palmierite-type Ba$_3$V$_2$O$_8$(01$\bar{1}$2)/t-ZrO$_2$(001) heterojunction by ML-r²SCAN+rVV10 with HSE06 band edges => valence-band edge of Ba$_3$V$_2$O$_8$ above that of ZrO$_2$ 0.31 eV
monoclinic FeAl$_2$Ge [P2$_1$/m], neutral missing germanium atom (VGe), germanium chemical potential at its upper limit by ML-r2SCAN => energy of formation 1.01 eV